Rough figures, taken from calculations and perturbed at random

We ran approximate HSE06 on a V_O vacancy in Hf0.5Zr0.5O2 in hafnia's polar orthorhombic form, with Hf and Zr in alternate (001) planes and found that its +1/0 thermodynamic level (from VBM) is 3.96 eV.
We ran approximate HSE06 on a Ge_Al substitution paired with a vacancy on the aluminum site in α-Al2O3 (remark: Ge_Al–v_Al can rearrange into a lower defect) and found that its ε(-1/-2) above the valence band maximum is 1.83 eV.
We ran approximate HSE06 on the 1NN complex of the Ca-on-La substitution with a vacant Al site in rhombohedral LaAlO3 (remark: the host may rearrange around Ca_La–v_Al(0)) and found that its transition level above valence band (0/-4) is 0.85 eV.
When an empty Si lattice site next to the As-on-Si substitution in α-quartz SiO2 is calculated with approximate HSE06 (remark: As_Si–v_Si(-3) may not be converged; As_Si–v_Si(-5) can rearrange into a lower defect; the host may rearrange around As_Si–v_Si(-5); As_Si–v_Si(-5) may not be converged), the ε(-3/-5) − E_V is 6.4 eV.
We ran approximate HSE06 on silicon substituting for tin in rutile SnO2 (P42/mnm) and found that its +1/0 level, VBM-referenced is 1.03 eV.
When a nearest-neighbor pair of Y in place of one Hf atom and substitutional C on the O sublattice in polar orthorhombic HfO2 is calculated with approximate HSE06 (remark: the host may rearrange around C_O–Y_Hf(+5); C_O–Y_Hf(+5) may not be converged; the host may rearrange around C_O–Y_Hf(+3)), the +5/+3 level relative to the VBM is 2.5 eV.
We ran approximate HSE06 on C on O's site next to C on O's site in m-ZrO2 (remark: a level of C_O–C_O may be missing) and found that its 0/-2 thermodynamic level (from VBM) is 4.07 eV.
We ran approximate HSE06 on a complex of a single As atom replacing Ga and the Ga monovacancy at nearest-neighbour separation in zinc-blende GaAs (remark: As_Ga–v_Ga can rearrange into a lower defect) and found that its 0/-1 level relative to the VBM is 0.18 eV.
When a complex of a V_Al vacancy and an As vacancy in zinc-blende AlAs is calculated with approximate HSE06, the transition level above valence band (+2/+1) is 0.23 eV.
When Re on the Mo sublattice adjacent to a vacant Mo site in 2H-MoS2 (P63/mmc) is calculated with approximate HSE06, the -1/-2 ionization level above the VBM is 0.89 eV.